Formula & Symmetry & Functional & net spin moment [μ_B/atom] \\
\hline
HfSn2GeS2O12 & P63/mmc & ML-r2SCAN+rVV10 & 0.000 \\